# Machine-learning estimates (not first-principles results)

ML-r2SCAN and r2SCAN+rVV10 run on Cs2TeCl6 (space group Fm-3m) finished: reflectance below the gap = 0.087
ML-r²SCAN run on AgRh2Cu8 (space group Immm) finished: absorption of a small sphere in water (400 to 700 nm) = 17.2 μm²/μm³
ML-r2SCAN+rVV10 run on BaGe₄O₅ (space group I4/mmm, tetragonal) finished: zero point energy = 51.6 meV/atom
ML-r²SCAN run on CaCrZn17 (space group R3m) finished: absorption of a small sphere in water (700 to 1350 nm) = 3.18 μm²/μm³